Rough figures, taken from calculations and perturbed at random.

According to approximate hybrid DFT (HSE06), the E_mig for 3D diffusion for Zn migration by the interstitial mechanism in Y2O3 (Ia-3, bixbyite, charge 0) (remark: In r2SCAN a form with the displaced host atom further from the guest, or the host further rearranged, lies up to 0.4 eV below the lowest compact form) equals about 0.8 eV.
Result for migration of the C interstitial in β-Si₃N₄ (q=-2), approximate DFT (r2SCAN) level, migration barrier Em in the [0 0 1] direction: 1.59 eV.
Estimated migration barrier Em in the [0 0 1] direction for migration of the C interstitial in zircon-type ZrSiO₄ (q=+4) (approximate hybrid DFT (HSE06)): 2.16 eV.
Evaluating the E_mig for 3D diffusion for migration of the Sn interstitial in rhombohedral LaAlO₃ (q=+4) (remark: In r2SCAN a form with the displaced host atom further from the guest, or the host further rearranged, lies up to 0.5 eV below the lowest compact form) with approximate hybrid DFT (HSE06) gives 2.99 eV.
In this work, the E_mig for 3D diffusion for migration of the N interstitial in rutile GeO₂ (q=+1) at the approximate DFT (r2SCAN) level is about 1.12 eV.
Checked the approximate DFT (r2SCAN) migration barrier Em in the [0 0 1] direction for migration of the H interstitial in rutile SnO₂ (q=+1) and got about 0.8 eV.
For the ΔEm for migration in the (0 0 1) plane of Mn migration by the interstitial mechanism in YOF (R-3m, rhombohedral, charge +3, unpaired electrons: 4) (remark: r2SCAN's barrier changed by +0.32 eV from the smaller supercell to the larger, so it may not be converged in the cell's size; In r2SCAN a form with the displaced host atom further from the guest, or the host further rearranged, lies up to 0.4 eV below the lowest compact form; In r2SCAN the search met a form with two or more host atoms on other elements' sites, 2.9 eV under the path's top; The r2SCAN search in 96 sites also met a path whose top is at only about 2.0 eV; The lowest form's or the saddle's largest moves, in the smaller cell and then in HSE06, add up to over 0.8 Å, so HSE06's value is less sure), approximate DFT (r2SCAN) yields 2.94 eV.
In the case of the S–vacancy pair moving on the O sublattice in anatase TiO₂ (q=+2), the E_mig for 3D diffusion from approximate DFT (r2SCAN) is 1.96 eV.
